According to ML-DFT-HSE06, Sr<sub>6</sub>Ga<sub>3</sub>O<sub>14</sub> (strontium gallium oxide) in P3 has an electronic permittivity of 2.9. At the ML-DFT-HSE06 level, BiOCl in P4/nmm shows an electronic permittivity of 5.4. At the ML-DFT-HSE06 level, SrSn2Se3 in Immm shows an electronic permittivity of 14. According to ML-DFT-r2SCAN, ErVO<sub>4</sub> (erbium vanadium oxide) in C2/c has an electronic permittivity of 4.6. According to ML-DFT-HSE06, K<sub>3</sub>SiF<sub>7</sub> in Cm has an electronic permittivity of 1.9. According to ML-r2SCAN and HSE06, ZnF<sub>2</sub> (zinc fluoride) in P4<sub>2</sub>/mnm has an electronic permittivity of 2.3. At the ML-DFT-r2SCAN level, Nd<sub>2</sub>ZnO<sub>4</sub> (neodymium zinc oxide) in P-1 shows an electronic permittivity of 4.1. At the ML-DFT-r2SCAN level, Cs2PbCd2S4 in C2/m shows an electronic permittivity of 5.2.